Surrogate-model predictions

formula & method & remark & work of separation W_sep [J m-2] \\
\hline
Pm-3m MgPd(100) on F-43m ThNiSn(110) & ML-predicted r2SCAN+rVV10 & this method failed a lab check: work of separation & 2.97 \\
R-3m SrUO4(01-12) on P4/nmm SmSF(001) & ML-predicted r2SCAN+rVV10 & - & 0.56 \\
calcium (111) bonded to nickel germanide (111) & ML-predicted r2SCAN+rVV10 & this method has passed no lab check, and failed one on pairs that react & 2.26 \\
cubic trivanadium silicide (100) deposited on bcc tungsten (100) & ML-predicted r2SCAN+rVV10 & - & 6.1 \\
cubic barium fluoride (110) deposited on orthorhombic BaPdS2 (110) & ML-predicted r2SCAN+rVV10 & - & 0.62 \\
trigonal IrGe4 (10-10) deposited on MAX-phase Ti2AlN (0001) & ML-predicted r2SCAN+rVV10 & - & 3.99 \\
Cmcm ZrSi(010) on C2/m NbSb2(20-1) & ML-predicted r2SCAN+rVV10 & - & 1.67 \\
Pm-3m LuMg(110) on P-6m2 WC(11-20) & ML-predicted r2SCAN+rVV10 & - & 4.15 \\
Fd-3m HfMo2(100) on P63mc GaN(11-20) & ML-predicted r2SCAN+rVV10 & this method failed a lab check: work of separation & 3.6 \\
orthorhombic Ru4Si3 (001) deposited on rhombohedral LaCuO3 (01-12) & ML-predicted r2SCAN+rVV10 & - & 4.18 \\
cubic ZrRh3 (100) deposited on tetragonal Zr3Ge (100) & ML-predicted r2SCAN+rVV10 & - & 4.86 \\
bcc molybdenum (110) deposited on cubic silver bromide (111) & ML-predicted r2SCAN+rVV10 & this method failed a lab check: work of separation & 1.65 \\
hcp lutetium (0001) deposited on cubic lead sulfide (100) & ML-predicted r2SCAN+rVV10 & this method failed a lab check: work of separation & 2.57 \\
P4/mmm CuAu(110) on Pm-3m FeNi3(111) & ML-predicted r2SCAN+rVV10 & - & 3.52 \\
fcc cobalt (100) deposited on tetragonal zirconium dihydride (101) & ML-predicted r2SCAN+rVV10 & - & 3.13 \\
Pm-3n V3Sb(110) on Fd-3m ScNi2(110) & ML-predicted r2SCAN+rVV10 & - & 5.93 \\